Surrogate-model predictions

Calculations on HfSiS (001)/Nb₃Te (100) with ML-r²SCAN+rVV10 yield a work of interfacial separation of 1.58 J/m². With ML-r²SCAN+rVV10, we obtain for Mo₂GaC (0001)/CuInS₂ (101) (remark: this method failed a lab check: work of separation) a work of interfacial separation of 2.88 J/m². Calculations on NiMnSb (110)/CuS₂ (100) with ML-r²SCAN+rVV10 yield a work of interfacial separation of 1.83 J/m². With ML-r²SCAN+rVV10, we obtain for BiGaO₃ (001)/trigonal Si₃N₄ (101̄0) a work of interfacial separation of 2.45 J/m². Calculations on P63/mmc Mg(0001) on Pnma Fe3C(110) with ML-r²SCAN+rVV10 yield a work of interfacial separation of 2.04 J/m². With ML-r²SCAN+rVV10, we obtain for Cs₂TeBr₆ (100)/WO₃ (001) a work of interfacial separation of 0.2 J/m². With ML-r²SCAN+rVV10, we obtain for BeSe (111)A/SrCuAs (0001) a work of interfacial separation of 0.85 J/m². Calculations on I4/mcm Mo2B(001) on Pnma SrNbO3(100) with ML-r²SCAN+rVV10 yield a work of interfacial separation of 2.73 J/m². With ML-r²SCAN+rVV10, we obtain for F-43m TiCoSb(110) on Fm-3m CaSe(100) a work of interfacial separation of 0.85 J/m². Calculations on Y₄C₅ (010)/Li₃As (0001) with ML-r²SCAN+rVV10 (remark: this method failed a lab check: work of separation) yield a work of interfacial separation of 1.6 J/m². Calculations on K₂MgH₄ (001)/LaOBr (001) with ML-r²SCAN+rVV10 yield a work of interfacial separation of 0.21 J/m². With ML-r²SCAN+rVV10, we obtain for PaAs (100)/YGe₃ (001) a work of interfacial separation of 1.56 J/m².